Estimated by a model fitted to DFT

formula, method, remark, interfacial work of separation [J/m²]
tetragonal pentavanadium trisilicide (100)/WC-type molybdenum phosphide (10-10), ML-predicted r2SCAN+rVV10, -, 4.52
cubic rubidium chloride (100)/tetragonal lanthanum oxyfluoride (001), ML-predicted r2SCAN+rVV10, -, 0.37
tetragonal Mo5Ge3 (110)/Chevrel-phase Mo3Te4 (10-11), ML-predicted r2SCAN+rVV10, -, 1.92
I-4 Zr3Te(110) on Pm-3m SrZrO3(110), ML-predicted r2SCAN+rVV10, this method failed a lab check: work of separation, 2.15
Pnma IrGe(001) on Fm-3m KCl(100), ML-predicted r2SCAN+rVV10, this method failed a lab check: work of separation, 0.37
cuprite cuprous oxide (111)/rhombohedral boron subphosphide (01-12), ML-predicted r2SCAN+rVV10, -, 2.87
fcc nickel (110)/cubic Ni3Ge (111), ML-predicted r2SCAN+rVV10, -, 3.7
cubic lithium telluride (110)/tetragonal barium titanate (110), ML-predicted r2SCAN+rVV10, -, 0.83